# Predictions of a model fitted to DFT for materials that may not exist (not simulated directly)

Calculations on the AlAs1−xSbx (x = 0.625)/InxGa1−xAs (x = 0.1875) heterojunction, pseudomorphic on GaAs(001) with ML-HSE06+SOC (remark: this method failed a lab check) yield a conduction-band offset (In0.1875Ga0.8125As minus AlAs0.375Sb0.625) of -0.20 eV.